Surrogate-model predictions

compound & method & remark & work of separation [J/m²] \\
\hline
CsCl-type ErMg(111) with a tetragonal TiGa$_3$(001) overlayer & ML-predicted r2SCAN+rVV10 & - & 2.7 \\
Pm-3m TiRu(100) on Pm-3n V3Si(110) & ML-predicted r2SCAN+rVV10 & - & 5.31 \\
I4/mmm SrGa4(112) on Fm-3m BaO(100) & ML-predicted r2SCAN+rVV10 & this method failed a lab check: work of separation & 0.69 \\
I4/mmm In(001) on P63mc KSnAs(10-10) & ML-predicted r2SCAN+rVV10 & this method failed a lab check: work of separation & 0.82 \\
I4/m Ba2CaWO6(101) on R3m InSe(0001) & ML-predicted r2SCAN+rVV10 & - & 0.38 \\
cubic TiC(100) with a cubic TiW(111) [bcc (111)] overlayer & ML-predicted r2SCAN+rVV10 & - & 3.28 \\
Si-terminated Ti$_3$SiC$_2$(0001)/Ni(111) interface & ML-predicted r2SCAN+rVV10 & this method has passed no lab check, and failed one on pairs that react & 4.8 \\
cubic CsH(110) with a CuAu-I-type MnPt(110) overlayer & ML-predicted r2SCAN+rVV10 & this method failed a lab check: work of separation & 1.1 \\
trigonal Ni$_2$In$_3$(10$\bar{1}$0) with a cubic TaC(100) overlayer & ML-predicted r2SCAN+rVV10 & - & 2.15 \\
cubic Mg$_3$NF$_3$(100) with a tetragonal MgSiAs$_2$(001) overlayer & ML-predicted r2SCAN+rVV10 & - & 0.96 \\
hexagonal MoTe$_2$(0001) with a cubic NbO(110) overlayer & ML-predicted r2SCAN+rVV10 & this method failed a lab check: work of separation & 0.63 \\
tetragonal Pb$_2$ZrTiO$_6$(110) [perovskite (100)] with a tetragonal Ba$_2$Nb$_5$O$_9$(001) overlayer & ML-predicted r2SCAN+rVV10 & this method failed a lab check: work of separation & 2.84 \\
R3m Ga3PO7(11-20) on I4/mmm Rb2CaH4(001) & ML-predicted r2SCAN+rVV10 & - & 1.38 \\
tetragonal SrTiN$_2$(001) with a L21 Co$_2$FeSi(110) overlayer & ML-predicted r2SCAN+rVV10 & this method failed a lab check: work of separation & 1.75 \\
cubic ZnTe(110) with a monoclinic CoGe(001) overlayer & ML-predicted r2SCAN+rVV10 & this method failed a lab check: work of separation & 1.42 \\
PtCoO$_2$(11$\bar{2}$0)/Ti(0001) interface & ML-predicted r2SCAN+rVV10 & this method has passed no lab check, and failed one on pairs that react & 5.2 \\
orthorhombic LaGaO$_3$(001) with a cubic Ir(110) overlayer & ML-predicted r2SCAN+rVV10 & this method failed a lab check: work of separation & 2.17 \\
hexagonal Nb$_3$Se$_4$(10$\bar{1}$0) with a rutile-type IrO$_2$(100) overlayer & ML-predicted r2SCAN+rVV10 & - & 2.11 \\
Cmcm ScSi(010) on Cmcm SrSn(010) & ML-predicted r2SCAN+rVV10 & - & 0.92 \\
face-centered cubic Au(111) with a cubic Nb$_3$Ge(111) overlayer & ML-predicted r2SCAN+rVV10 & - & 3.35 \\
Fm-3m NiSi2(111) on Pnma SnS(100) & ML-predicted r2SCAN+rVV10 & this method failed a lab check: work of separation & 0.66 \\
CuAu-I-type MnPt(101) with an antifluorite Ir$_2$P(100) overlayer & ML-predicted r2SCAN+rVV10 & - & 4.67 \\
cubic LaAlO$_3$(110) with a tetragonal CsAuCl$_3$(112) overlayer & ML-predicted r2SCAN+rVV10 & - & 0.61 \\
I4/mmm ZrAl3(001) on P63/mmc Co(10-10) & ML-predicted r2SCAN+rVV10 & - & 3.66 \\
Pnnm FeAs2(101) on P-43m Cu3TaTe4(100) & ML-predicted r2SCAN+rVV10 & - & 1.01 \\
Cmcm CaTi2O4(001) on Cmcm CaPtO3(110) & ML-predicted r2SCAN+rVV10 & this method failed a lab check: work of separation & 3.64 \\
cubic Ge(111) with a cubic LaPb$_3$(111) overlayer & ML-predicted r2SCAN+rVV10 & this method failed a lab check: work of separation & 1.64 \\
tetragonal Na$_2$HgO$_2$(001) with a cubic ScS(100) overlayer & ML-predicted r2SCAN+rVV10 & this method failed a lab check: work of separation & 1.1 \\
trigonal SiO$_2$(10$\bar{1}$0) with a cubic Laves phase YPt$_2$(111) overlayer & ML-predicted r2SCAN+rVV10 & this method failed a lab check: work of separation & 3.92 \\
Fm-3m Ca(110) on Pm-3m HfIr3(111) & ML-predicted r2SCAN+rVV10 & - & 2.6 \\
cubic NaF(100) with a face-centered cubic Au(100) overlayer & ML-predicted r2SCAN+rVV10 & this method failed a lab check: work of separation & 0.42 \\
MgO(001)/Ce(111) interface & ML-predicted r2SCAN+rVV10 & this method failed a lab check: a work of adhesion's change between two substrates & 0.95 \\